Calculated results with some random noise added

| crystal | system | theory | pair binding energy (Zr_Hf (q = -1) + V_O (q = -1) ⇌ (Zr_Hf–V_O) (q = -2), positive means attraction) [eV] |
|---|---|---|---|
| monoclinic hafnium oxide | vacancy-Zr pair (V_O–Zr_Hf) | approximate HSE06 hybrid DFT | 0.14 |